# Values estimated by a neural network for possibly hypothetical materials (not calculations)

Compound & Space group & Method & Remark & Result \\
\hline
LiMgPtSn & F-43m & ML-r2SCAN meta-GGA & - & plasma energy ħω_p 6.72 eV \\
monoclinic Ga$_2$O$_3$(100)/CdAs$_2$(110) heterojunction & - & ML-r2SCAN+rVV10 with HSE06 band edges & - & valence band lineup (Ga$_2$O$_3$ measured from CdAs$_2$) -3.38 eV \\
Pt$_3$Te$_4$(0001) on top of Ta$_2$O$_5$(100) & - & ML-r2SCAN+rVV10 & this method failed a lab check & interface separation energy 0.38 J/m² \\
LuAlOS2 & P21 & ML-HSE06 hybrid DFT & - & predicted band gap E$_g$ 4.15 eV \\